Machine-learning estimates, not calculations

Q: What does surrogate r2SCAN+rVV10 give for the P63/mmc holmium(10-10)/I4/mmm zirconium trialuminide (001) interface?
A: The work of separation W_sep is 2.9 J m-2.

Task: estimate the surrogate r2SCAN+rVV10 result for the Pnma palladium monosilicide (111)/R-3m diyttrium carbide (0001) interface.
Answer: work of separation W_sep 3.04 J m-2

Task: estimate the surrogate r2SCAN+rVV10 result for the I4/mcm Ta2Ni(110)/P42/mnm molybdenum dioxide (101) interface.
Answer: work of separation W_sep 4.32 J m-2

Task: estimate the surrogate r2SCAN+rVV10 result for the P6/mmm NbAu2(11-20)/Fd-3m cobalt(II,III) oxide (110) interface (remark: this method failed a lab check: work of separation).
Answer: work of separation W_sep 2.51 J m-2

Q: What does surrogate r2SCAN+rVV10 give for the Pnma SRO(010)/Fdd2 gold(III) oxide (010) interface (remark: this method failed a lab check: work of separation)?
A: The work of separation W_sep is 1.88 J m-2.

Task: estimate the surrogate r2SCAN+rVV10 result for R-3m Bi(0001) on I-42d CuAlSe2(110) (remark: this method failed a lab check: work of separation).
Answer: work of separation W_sep 0.35 J m-2

Q: What does surrogate r2SCAN+rVV10 give for the Pm-3m thallium bromide (110)/F-43m ThNiSn(110) interface?
A: The work of separation W_sep is 1.28 J m-2.

Q: What does surrogate r2SCAN+rVV10 give for the I4/mmm titanium trialuminide (101)/P63/mmc technetium(10-11) interface?
A: The work of separation W_sep is 4.53 J m-2.

Task: estimate the surrogate r2SCAN+rVV10 result for the Pmmn TaNi3(010)/P4/mmm NbIr(110) interface.
Answer: work of separation W_sep 5.05 J m-2

Q: What does surrogate r2SCAN+rVV10 give for the R-3m Ti5Al2C3(0001)/R-3m bismuth(0001) interface?
A: The work of separation W_sep is 1.85 J m-2.

Q: What does surrogate r2SCAN+rVV10 give for the Pm-3n tungsten(110)/Fm-3m magnesium oxide (100) interface (remark: this method failed a lab check: work of separation)?
A: The work of separation W_sep is 0.99 J m-2.

Task: estimate the surrogate r2SCAN+rVV10 result for the Fm-3m copper(100)/I-42d copper gallium diselenide (103) interface (remark: this method failed a lab check: work of separation).
Answer: work of separation W_sep 1.73 J m-2

Task: estimate the surrogate r2SCAN+rVV10 result for the Pm-3m TiRu(111)/P213 cobalt monosilicide (100) interface.
Answer: work of separation W_sep 4.17 J m-2

Q: What does surrogate r2SCAN+rVV10 give for strontium(111)/yttrium orthosilicate (001) (remark: this method failed a lab check: a work of adhesion's change between two substrates)?
A: The work of separation W_sep is 1 J m-2.

Q: What does surrogate r2SCAN+rVV10 give for the Fm-3m niobium nitride (100)/Fddd titanium digermanide (111) interface?
A: The work of separation W_sep is 1.51 J m-2.

Q: What does surrogate r2SCAN+rVV10 give for the Fd-3m NdMg2(110)/R-3m NaInSe2(10-14) interface (remark: this method failed a lab check: work of separation)?
A: The work of separation W_sep is 1.6 J m-2.

Task: estimate the surrogate r2SCAN+rVV10 result for Pm-3m PdCu3(110) on P4/mmm MnPd(001).
Answer: work of separation W_sep 3.29 J m-2

Task: estimate the surrogate r2SCAN+rVV10 result for the I-42m V3S(110)/P4/nmm Ta2Se(001) interface.
Answer: work of separation W_sep 1.21 J m-2

Q: What does surrogate r2SCAN+rVV10 give for the P63/mmc beryllium(0001)/Fm-3m lead telluride (100) interface (remark: this method failed a lab check: work of separation)?
A: The work of separation W_sep is 0.75 J m-2.

Q: What does surrogate r2SCAN+rVV10 give for strontium(111)/molybdenum monoboride (112) (remark: this method has passed no lab check, and failed one on pairs that react)?
A: The work of separation W_sep is 2.15 J m-2.

Q: What does surrogate r2SCAN+rVV10 give for rhodium(111)/Ti-terminated Ti2SC(0001) (remark: this method has passed no lab check, and failed one on pairs that react)?
A: The work of separation W_sep is 5.84 J m-2.

Task: estimate the surrogate r2SCAN+rVV10 result for P63/mmc Hf(0001) on Fm-3m NdTe(100).
Answer: work of separation W_sep 1.89 J m-2

Task: estimate the surrogate r2SCAN+rVV10 result for Pm-3m ZrRu(100) on Fm-3m Al(111).
Answer: work of separation W_sep 4.99 J m-2

Task: estimate the surrogate r2SCAN+rVV10 result for the F-43m indium arsenide (100)/F-43m cadmium sulfide (110) interface.
Answer: work of separation W_sep 0.73 J m-2